ML estimates (not simulated directly)

Fe5TcHf6 (Immm, #71), (105)-oriented surface
functional: an ML model of the study of adsorption in HSE06 (starting from r2SCAN's structures)
N adsorption energy (HSE06): -2.4 eV

Ti2ReN (Cmmm, #65), (100)-oriented surface
functional: an ML model of the study of adsorption in HSE06 (starting from r2SCAN's structures)
F adsorption energy (HSE06): -2.3 eV

Ca2GeIn (P4/mmm, #123), (110)-oriented surface
functional: ML-r2SCAN
OOH adsorption energy (r2SCAN): 1.7 eV

Ru2Fr3O9 (R-3c, #167), (11-20)-oriented surface
functional: ML-RPBE
RPBE adsorption energy of NH: 1.4 eV

Sn4Co5Zr18 (Pm, #6), (21-1)-oriented surface
functional: ML-r2SCAN
OH adsorption energy (r2SCAN): -2.7 eV

Ir6Pa2B (Fm-3m, #225), (110)-oriented surface
functional: ML-RPBE
DFT-RPBE adsorption energy E_ads of H: -0.7 eV

BiAu4Sb (Amm2, #38), (100)-oriented surface
functional: an ML model of the study of adsorption in HSE06+D4 (starting from r2SCAN's structures)
energy change on sulfur adsorption using the HSE06 hybrid functional with Grimme's D4 dispersion: -0.3 eV

SnInPt (F-43m, #216), (111)-oriented surface
functional: an ML model of the study of adsorption in HSE06+D4 (starting from r2SCAN's structures)
energy change on hydrogen adsorption using the HSE06 hybrid functional with Grimme's D4 dispersion: -0.1 eV

NiRuZnSb (F-43m), (111) surface
functional: ML-r2SCAN
r²SCAN adsorption energy of H: -0.5 eV

BiSiTe3 (P-31m), (10-12) surface
functional: ML-RPBE
DFT-RPBE adsorption energy E_ads of H: 0.8 eV

CuSiAsS (P-3m1, #164), (0001)-oriented surface
functional: an ML model of the study of adsorption in HSE06 (starting from r2SCAN+rVV10's structures)
energy of adsorption of COOH from the Heyd–Scuseria–Ernzerhof (HSE06) functional: 0.3 eV

WSc6N3 (P2_1/m, #11), (20-1)-oriented surface
functional: ML-RPBE
DFT-RPBE adsorption energy E_ads of O: -3.3 eV

NiZnCaO3 (P2_1, #4), (10-1)-oriented surface
functional: an ML model of the study of adsorption in HSE06 (starting from r2SCAN's structures)
energy of adsorption of OH from the Heyd–Scuseria–Ernzerhof (HSE06) functional: 1.0 eV

Ga24GeBi22Te (P-4m2, #115), (101)-oriented surface
functional: ML-r2SCAN
r²SCAN adsorption energy of H: 0.1 eV

Pd3Tl3AlScAc3 (Ibam, #72), (110)-oriented surface
functional: ML-RPBE
DFT-RPBE adsorption energy E_ads of N: -1.0 eV

V7N3 (Pnma), (011) surface
functional: ML-BEEF-vdW, on RPBE's structures
energy of adsorption E_ad of oxygen at the BEEF-vdW level: -2.6 eV

RhMgY (Cmcm, #63), (010)-oriented surface
functional: ML-RPBE
DFT-RPBE adsorption energy E_ads of H: -0.5 eV

V4B5P3 (P-6m2), (0001) surface
functional: an ML model of the study of adsorption in HSE06 (starting from r2SCAN's structures)
energy of adsorption of OH from the Heyd–Scuseria–Ernzerhof (HSE06) functional: -0.9 eV

RuFe3Zr2 (P6_3/mmc, #194), (0001)-oriented surface
functional: ML-r2SCAN
CO adsorption energy (r2SCAN): -2.7 eV

Zr4Ti5N10 (C2/m, #12), (111)-oriented surface
functional: ML-RPBE
DFT-RPBE adsorption energy E_ads of H: -0.2 eV

NbTiZr (Imma, #74), (105)-oriented surface
functional: an ML model of the study of adsorption in HSE06 (starting from r2SCAN's structures)
O adsorption energy (HSE06): -3.5 eV

Pd6HfTh (P6_3/mmc, #194), (10-11)-oriented surface
functional: ML-RPBE
DFT-RPBE adsorption energy E_ads of S: -1.8 eV

CoAl2Zr3C6 (Immm, #71), (001)-oriented surface
functional: ML-RPBE
RPBE adsorption energy of OH: -0.9 eV

Mn3Fe (Immm), (101) surface
functional: ML-r2SCAN
r²SCAN adsorption energy of H: -0.7 eV

Ni2HfTe2 (P6_3/mmc, #194), (0001)-oriented surface
functional: ML-RPBE
RPBE adsorption energy of COOH: 0.7 eV

Cu3Li (Cmmm, #65), (021)-oriented surface
functional: ML-RPBE
DFT-RPBE adsorption energy E_ads of O: -0.2 eV

Zn4CuSe5 (P-4m2, #115), (001)-oriented surface
functional: ML-r2SCAN
r²SCAN adsorption energy of H: 0.0 eV

GaNb3 (Pm-3n, #223), (221)-oriented surface
functional: ML-RPBE
DFT-RPBE adsorption energy E_ads of N: -2.3 eV

IrMnSe (F-43m, #216), (111)-oriented surface
functional: ML-RPBE
RPBE adsorption energy of CO: -1.7 eV

Hf3GeO8 (Immm, #71), (001)-oriented surface
functional: an ML model of the study of adsorption in HSE06 (starting from r2SCAN's structures)
H adsorption energy (HSE06): 0.3 eV

Ni2NP (P63/mmc), (0001) surface
functional: ML-BEEF-vdW, on RPBE's structures
OH adsorption energy (BEEF-vdW): -0.3 eV

NbCoTe (F-43m), (110) surface
functional: an ML model of the study of adsorption in HSE06+D4 (starting from r2SCAN's structures)
energy change on hydrogen adsorption using the HSE06 hybrid functional with Grimme's D4 dispersion: -1.1 eV